potassium copper vanadium selenide KCu2VSe4 in Ama2 by ML-r2SCAN meta-GGA → static dielectric constant κ 11.3
amorphous Al47P28B25 oxynitride with 7% N by ML-r2SCAN meta-GGA (remark: a learned potential made the glass) → dielectric constant κ (static) 5.50
orthorhombic MoO3 (100)/6H SiC (0001)B stack by ML-r2SCAN+rVV10 with HSE06 band edges → VBO (MoO3 − SiC) -1.80 eV
BaCFO3Rb in P-62m by ML-r2SCAN meta-GGA → ε∞ 2.44